At the ML-r²SCAN+rVV10 with HSE06 band edges level, CaMg2Sb2(0001) (P-3m1) contacted by PtAl(111) (P213) (remark: this method failed a lab check) shows an n-type Schottky barrier of 0.81 eV.